compound  symmetry  system  functional  E_form [eV]
HfSi2  Pmn21  neutral Si vacancy, Si-rich  ML-r2SCAN+rVV10  1.1
Sc2Ni3Pt3  Pmmm  neutral Ni vacancy, Ni-rich  ML-DFT-r2SCAN  1.2
Na2V3Se4  P-1  neutral Se vacancy, Se-rich  ML-DFT-r2SCAN  3.9
rhombohedral Y2GeS  No. 166  neutral V_S, μ_S at the S-rich limit  ML-DFT-r2SCAN  5.2
hexagonal SrOP  No. 194  neutral V_P, μ_P at the P-rich limit  ML-DFT-r2SCAN  1.8
CsAgTiF6  P312  neutral Ti vacancy, Ti-rich  ML-DFT-r2SCAN  13.6
hexagonal PtCu  No. 194  neutral V_Cu, μ_Cu at the Cu-rich limit  ML-DFT-r2SCAN  1.1
Ba3Ca3MgZn2Te9  Amm2  neutral Te vacancy, Te-rich  ML-DFT-r2SCAN  3.0